Calculated results with some random noise added

θ-alumina, Hf interstitial migration, net charge +4
functional: approximate HSE06
remark: The lowest form distorts the whole of the smaller supercell, so paths through it had only the larger one's lighter search; In r2SCAN a form with the displaced host atom further from the guest, or the host further rearranged, lies up to 0.3 eV below the lowest compact form
migration energy along [0 1 0]: 2.39 eV